Estimates, from a fitted model

Columns: ML-estimated rigidity modulus [gigapascals]; ML-estimated thermal conductivity [W/mK]
CeC, 40.4 11
Rb₄GeF₈, 12.8 0.8
Ti₃Si₀.₂₁Ge₀.₇₉C₂, 133 34
ReMo2 (space group P63/mmc), 118 30
Ti₃Si₀.₉Ge₀.₁C₂, 141 36
Zn₀.₅₅₅Mn₀.₁₈₅Fe₀.₁₈Mg₀.₀₈Al₂O₄, 100 6.9
Ba7Al2Ga6O19, 41.3 2.0
VGa, 79 19
K2CuBr4H4O2, 7.7 1.0
Ti(GeO₂)₂, 33.0 2.4
monoclinic VPb₂Se₂BrN₈ (space group P2₁), 12.7 1.3
Co₀.₀₅W₀.₉₅C₁.₀₀₇, 260 54
Ir₀.₁₆Al₀.₆₄Co₆.₃₂W₀.₈₈, 100 18
Ta2SnCu, 63 19
Rb₄CaF₆, 14.9 1.3
Y3PI12, 7.1 0.65
Na0.4Li0.6MgF3, 44.2 3.8
MnIr₃C₂, 103 12
Ba0.92Co4Sb8.99Sn3.01, 53 2.0
RuPbClO₄, 17.2 1.5
Zn2Si, 51 9
Zr₂Gd₂Se₇, 31.6 0.9
YbHoMoO₅, 70 3.2
CaAlGa₃O₇, 40.4 4.3
Tm₄Co₂In₅, 41.9 10
YCo₃C, 71 14
Cs₀.₁K₀.₉NiF₃, 41.9 4.4
Cr2C, 136 10
Ir₂NGe, 101 16
Mn₃Ga₂(GeO₄)₃, 74 3.9
La₂Zr₃I₈C₃, 14.2 1.3
BeFe₂O₄, 82 10